Estimated by a model fitted to DFT

ML-predicted r2SCAN+rVV10 run on rock-salt TbTe (100) with an antifluorite Rh₂P (110) overlayer finished: work of separation (WoS) = 1.91 J/m²